Surrogate-model predictions

| Formula | Theory | Remark | Work of separation (WoS) [J m⁻²] |
|---|---|---|---|
| tetragonal Nb4N5(100) deposited on cubic ZnAl2S4(100) | estimated r2SCAN+rVV10 | this method failed a lab check: work of separation | 1.33 |
| tetragonal NbAs(101) deposited on orthorhombic Fe3Al2Si4(001) | estimated r2SCAN+rVV10 | - | 4.26 |
| orthorhombic Pd3B(010) deposited on orthorhombic SrCaGe(001) | estimated r2SCAN+rVV10 | this method failed a lab check: work of separation | 2.19 |
| cubic ThSe(100) deposited on cubic LaPb3(110) | estimated r2SCAN+rVV10 | - | 1 |